(101̄0)-oriented W₂Ta₃Ge₃C surface in P6₃/mcm, No. 193 / ML-r²SCAN / surface energy σ: 1.88 J/m^2